Neural-network predictions for possibly hypothetical materials (not calculations):

Formula  Space group  System  Functional  Average surface stress (f_xx + f_yy)/2 (positive in tension) [N/m]
Ga8Co3Pt intermetallic  P321, #150  (10-10) slab  ML-DFT-r2SCAN  0.68
Zr6Cu2Sn7 intermetallic  C2/m, #12  (201) slab  ML-DFT-r2SCAN  1.90
TiAgGa intermetallic  P63/mmc, #194  (10-12) slab  ML-DFT-r2SCAN  1.75
(100)-oriented neodymium indate perovskite surface  -  -  ML-DFT-r2SCAN  0.97
(110)-oriented ordered HgTe0.5S0.5 surface  I-42d, #122  -  ML-r²SCAN+rVV10  0.30
Sc3GeBi2  Fm-3m  (210) surface  ML-DFT-r2SCAN  1.00
(10-2)-oriented GeV3OS4 surface  P2, #3  -  ML-DFT-r2SCAN  0.44
GeO (germanium monoxide)  Fm-3m, #225  (331) slab  ML-DFT-r2SCAN  0.14
Nb6Te (niobium telluride)  C2/c, #15  (001) slab  ML-DFT-r2SCAN  2.00
Nb2Rh2GaAs (niobium rhodium gallium arsenide)  I-42d, #122  (101) slab  ML-DFT-r2SCAN  2.64
Sc3Au2Al intermetallic  P4/mmm, #123  (100) slab  ML-DFT-r2SCAN  1.13
Rb2Dy6Ti6PdO23  C2/m  (20-1) surface  ML-DFT-r2SCAN  0.78
IrAl intermetallic  Pm-3m, #221  (110) slab  ML-DFT-r2SCAN  4.85
ScVGe (scandium vanadium germanide)  I4/mmm, #139  (110) slab  ML-DFT-r2SCAN  0.81
Rb2GaVCl6 (rubidium gallium vanadium chloride)  C2/m, #12  (100) slab  ML-r²SCAN+U  0.15
(101)-oriented InZn2AsN4 surface  Pc, #7  -  ML-DFT-r2SCAN  -0.47
ZrO(CO3) (zirconyl carbonate)  P21/m, #11  (001) slab  ML-DFT-r2SCAN  1.72
SrCu2  Imma  (011) surface  ML-DFT-r2SCAN  0.95
(001)-oriented V4MnLaBaN3 surface  I4mm, #107  -  ML-DFT-r2SCAN  1.39
Y2CoVN4 (yttrium cobalt vanadium nitride)  C2, #5  (121) slab  ML-DFT-r2SCAN  1.53
GeO2 (germanium dioxide)  Pbca, #61  (010) slab  ML-DFT-r2SCAN  0.19
(001)-oriented BiSb3S4 surface  I-42m, #121  -  ML-DFT-r2SCAN  0.35
Mg2CrNbO6 (magnesium chromium niobium oxide)  P21/c, #14  (112) slab  ML-r²SCAN+U  1.31
YZn3 intermetallic  Pmmn, #59  (001) slab  ML-DFT-r2SCAN  0.80